Machine-learning estimates, not calculations

Within surrogate r²SCAN+rVV10, Ta2Ni(211)/YSi(010) is found to have a work per unit area to separate the interface into two free surfaces of 3.1 J/m^2.

Within surrogate r²SCAN+rVV10, CoB(110)/AlF3(11-20) (remark: this method failed a lab check: work of separation) is found to have a work per unit area to separate the interface into two free surfaces of 0.6 J/m^2.

Within surrogate r²SCAN+rVV10, P63mc ZnS(0001)B on P63/mmc Li3P(0001) is found to have a work per unit area to separate the interface into two free surfaces of 0.4 J/m^2.

Within surrogate r²SCAN+rVV10, IrSi(101)/TiRe(110) is found to have a work per unit area to separate the interface into two free surfaces of 5 J/m^2.